Estimated by a model fitted to DFT

beta-Ga2O3 (C2/m), Li on Ga's site next to Nb on Ga's site / estimated HSE06 / binding energy for Li_Ga^{2-} + Nb_Ga^{+} ⇌ (Li_Ga-Nb_Ga)^{-} (energy released on pairing) 1.14 eV
zinc-blende Si0.5Ge0.5, iodine–magnesium complex (ISi–MgSi), ordered alloy phase / surrogate HSE06 / binding energy for neutral defects (energy released on pairing) 1.56 eV
wurtzite BeO, carbon incorporated on the beryllium sublattice paired with vanadium at an interstitial site / ML-HSE06 / binding energy for C_Be^{2+} + vanadium_i^{2+} ⇌ (C_Be-vanadium_i)^{4+} (energy released on pairing) -1.54 eV
zinc-blende ZnS (F-43m), Hf on Zn's site next to a vacancy of S / estimated HSE06 / binding energy for Fermi level at the valence band maximum (energy released on pairing) -1.66 eV